compound  symmetry  case  method  remark  result
NdAgSe<sub>2</sub> (neodymium silver selenide)  P2<sub>1</sub>2<sub>1</sub>2<sub>1</sub>  -  ML-DFT (r2SCAN)  -  static dielectric constant 17.6
Sr-Au-Hg compound Sr<sub>2</sub>Au<sub>3</sub>Hg  Cm  -  ML-DFT (r2SCAN)  -  shear modulus 17.6 GPa
Ru  P63/mmc  dilute Rh solute  ML-DFT (r2SCAN)  -  heat of solution from its element 0.04 eV
HgCd<sub>3</sub>Te<sub>4</sub> (mercury cadmium telluride)  Pmn2<sub>1</sub>  (120) surface  ML-DFT (r2SCAN)  -  surface energy 0.20 J/m2
melt-quenched amorphous Ti<sub>0.62</sub>Si<sub>0.26</sub>Y<sub>0.12</sub>O<sub>1.94</sub>  -  -  ML-r²SCAN with HSE06's shift  a learned potential made the glass; this method failed a lab check  estimated Tauc gap 4.26 eV
CdCuAgSiTe<sub>4</sub>  I-4  copper on the cadmium site, in the growth that favours it most  ML-r²SCAN+rVV10 with HSE06 band edges  further charges may be stable  formation energy with Fermi level in mid gap -0.08 eV
Al<sub>0.9375</sub>In<sub>0.0625</sub>As/GaSb heterostructure, pseudomorphic on InAs(110)  -  -  ML-HSE06 with spin–orbit coupling  this method failed a lab check  hole barrier from the first layer into the second -0.90 eV
AlAs(110)–WB<sub>2</sub> interface  -  -  ML-DFT (r2SCAN)  -  interface energy 1.87 J/m²
Pd(100)/monolayer GaS  -  -  ML-r²SCAN+rVV10  -  unrelaxed work of separation 1.33 J/m²
Co<sub>6</sub>V<sub>2</sub>TeSe<sub>9</sub>  P-1  selenium vacancy  ML-DD-RSH-CAM  further charges may be stable  transition level above valence band (+1/0) 0.70 eV
amorphous As63Y32Al5 oxynitride with 30% N  -  -  ML-hybrid DFT (HSE06)  a learned potential made the glass  estimated gap with tail states 3.66 eV
Ca<sub>2</sub>Ge(001) [Pnma] covered by NbB<sub>2</sub>(0001) [P6/mmm]  -  -  ML-r²SCAN+rVV10 with HSE06 band edges  this method failed a lab check  electron barrier 0.58 eV